Calculated results with some random noise added

crystal; symmetry; system; theory; remark; result
m-HfO2; -; Al_Hf-Ba_Hf complex; approximate HSE06; "the host may rearrange around Al_Hf–Ba_Hf(0); the host may rearrange around Al_Hf(+1); the host may rearrange around Ba_Hf(+1); a lower state of Ba_Hf(+1) may be missing"; binding energy with the Fermi level at the host's own trapped hole's level 0.76 eV
wurtzite GaN; P63mc; C on N's site next to Mn on Ga's site; approximate HSE06; -; transition level above valence band (+1/0) 0.92 eV
HfZrO4; Pc; substitutional C on the O sublattice paired with Mg replacing a Hf atom, an ordered alloy; approximate HSE06; "the host may rearrange around C_O–Mg_Hf(+4); C_O–Mg_Hf(+4) may not be converged"; +4/+2 level, VBM-referenced 2.45 eV
β-Ga2O3; -; nearest-neighbor pair of a vacant O site and Li at a Ga site; approximate HSE06; -; binding energy (positive if they attract) (between neutral defects) 4.89 eV
hafnon (HfSiO4); -; nearest-neighbor pair of a H_i interstitial and silicon on the hafnium site; approximate HSE06; some electrons of Si_Hf–H_i(-3) may be the host's own; defect-pair binding energy for Si_Hf(-2) + H_i(-1) → Si_Hf–H_i(-3) -0.58 eV
α-Al2O3; -; Cl_O substitution next to the Al vacancy; approximate HSE06; "Cl_O–v_Al(+2) can rearrange into a lower defect; Cl_O–v_Al can rearrange into a lower defect; the host may rearrange around v_Al(+1); v_Al can rearrange into a lower defect"; binding energy (attraction positive) for Cl_O(+1) + v_Al(+1) → Cl_O–v_Al(+2) 2.99 eV
alpha-quartz SiO2; P3221; first-neighbour pair formed by a single Zr atom replacing Si and F substituting for O; approximate HSE06; -; equilibrium binding energy at the valence band's top 1.16 eV
wurtzite AlN; P63mc; vacancy on the aluminum site beside calcium substituting for aluminum; approximate HSE06; "Ca_Al–v_Al(-4) may not be converged; Ca_Al–v_Al can rearrange into a lower defect; v_Al can rearrange into a lower defect"; binding energy evaluated at the conduction band's bottom -0.53 eV
4H-SiC; P63mc; S on C's site next to interstitial F; approximate HSE06; -; energy lowering upon pairing, S_C(+2) + F_i(+1) → S_C–F_i(+3) -0.61 eV
silicon; -; one In atom in place of a host Si atom and Au at a site normally held by Si side by side; approximate HSE06; -; charge-conserving binding energy for Au_Si(-1) + In_Si(-1) → Au_Si–In_Si(-2) 0.01 eV